Estimates for ideal, clean interfaces

P63/mmc LiO(0001) on Immm Rb2PtS2(011) by ML-r²SCAN+rVV10 => work of separation 0.8 J m-2
Pm-3m SrMg(100) on P63mc CdS(10-10) by ML-r²SCAN+rVV10 (remark: this method failed a lab check: work of separation) => work of separation 1.72 J m-2
film of trigonal CaMg2N2(10-11) on orthorhombic BaI2(001) by ML-r²SCAN+rVV10 => work of separation 0.36 J m-2
FeB-structured ZrSi(111) covered by Au(001) by ML-r²SCAN+rVV10 (remark: this method has passed no lab check, and failed one on pairs that react) => work of separation 2.82 J m-2
film of cubic Nb(110) on tetragonal HfH2(112) by ML-r²SCAN+rVV10 => work of separation 2.91 J m-2
I4/mcm Ta2Ni(101) on I41/amd YSi2(103) by ML-r²SCAN+rVV10 => work of separation 4.12 J m-2
film of tetragonal WSi2(101) on cubic LaPd3(110) by ML-r²SCAN+rVV10 => work of separation 3.5 J m-2
P213 PdGa(110) on Fm-3m Ir(110) by ML-r²SCAN+rVV10 => work of separation 4.72 J m-2